Note: every value here is a machine-learned estimate of the named method's result; none was calculated or measured. Some random noise has been added.

The predicted segregation energy (energy change on moving the dopant from inside the semiconductor to its most stable interface site) for an interface between Rh and SiGe(001) containing B at a site normally held by Si (remark: an idealized interface), using surrogate r2SCAN, is -0.24 eV.
The surrogate HSE06 neutral-state binding energy for an extra Ta atom between lattice sites immediately neighbouring a single vanadium atom replacing Si in SiGe, ordered as zinc blende (the real alloy is random) is 1.96 eV.
As for Sc occupying one Mo site adjacent to an adsorbed Pt atom in monolayer MoS2, the neutral-pair binding energy (positive when the pair is more stable than its separate neutral parts) with surrogate HSE06 comes out at about 2.3 eV.
Modelling an interstitial Li atom held at the Te2V complex in germanium with surrogate HSE06, one finds that the interstitial binding energy (relative to the existing neutral cluster and a distant neutral interstitial, positive if bound) is about 1.4 eV.
In this work, the neutral complex binding energy for a single Se atom replacing Si paired with substitutional Al on the Ge site at nearest-neighbour distance in SiGe, ordered as zinc blende (the real alloy is random) at the surrogate HSE06 level is 2.1 eV.
Turning to the nearest-neighbour configuration of a single P atom replacing Si and Al on the Ge sublattice in SiGe, the surrogate HSE06 pairing energy (isolated neutral defects minus neutral pair, positive if bound) amounts to 2.0 eV.
The surrogate HSE06 value of the capture energy (drop in energy on adding one neutral interstitial to the neutral cluster) for a single Ti interstitial held at the dopant-decorated vacancy S2V in Si is 1.96 eV.
The surrogate HSE06 prediction for the neutral-pair binding energy of the nearest-neighbour pair of Ba substituting for Y and one B atom in place of a host Y atom in Y2O3 is 1.1 eV.
Turning to Pt at an interstitial site placed at the Hf-on-Ge(001) interface (remark: an idealized interface), the surrogate r2SCAN interface segregation energy (referenced to the dopant inside the semiconductor, negative if the best interface site attracts it) amounts to about -2.8 eV.
The surrogate r2SCAN functional places the relaxed work of separation (impurity left on the energetically preferred surface) for the Pb(111)/Sr-ended cubic perovskite-type SrVO3(001) boundary decorated with 10.3 atoms/nm² of B (remark: not checked against measurements) at 0.8 J/m2.
Surrogate r2SCAN puts the interface segregation energy for an interstitial Ni atom in the interfacial region of Pd2Ge/Ge(111) (remark: an idealized interface) at about -1.8 eV.
In surrogate HSE06, the neutral-pair binding energy (positive when the pair is more stable than its separate neutral parts) associated with diamond with a substitutional Ge atom sitting right next to Li substituting for C is 4.15 eV.
The surrogate HSE06 functional places the defect-defect binding energy for the nearest-neighbour configuration of substitutional Mn on the Si site and Y substituting for Si in silicon (remark: all defects neutral) at about 2.14 eV.
In the surrogate r2SCAN description of Se on the Si sublattice at the buried interface of Bi-covered Si(111) (remark: an idealized interface), the segregation energy (dopant energy at the best interface site minus that inside the semiconductor) is -1.26 eV.
Surrogate r2SCAN+rVV10 | a layer of Bi(0001) on a substrate of RuB2(110) (ruthenium diboride structure) with O at a coverage of 1.29 ML sandwiched between them (remark: this method has passed no lab check, and failed one on pairs that react) | relaxed separation work | about 0.8 J/m²
